Cd2HgSe2S (space group Cmc21, no. 36), Pr substitutional on Cd | ML-DD-RSH-CAM (remark: further charges may be stable; 4f levels left out) | (+/0) defect level above the top of the valence band 1.60 eV
interface between Re(0001) and Li2CO3(001) | ML-r2SCAN+rVV10 (remark: this method failed a lab check) | ideal work of separation 0.46 J/m2
AuCdAgGeSe4 (space group I-4, no. 82), (001) surface | ML-r²SCAN | specific surface energy 0.23 J/m2
amorphous Si39Ti18Se43 | ML-r2SCAN+rVV10 (remark: a learned potential made the glass) | E-modulus 43.8 GPa